Estimated by a model fitted to DFT

When Fm-3m ScSb(100) on I41/amd Mo2N(100) is calculated with ML-estimated r2SCAN+rVV10, the work of separation is 2.26 J/m².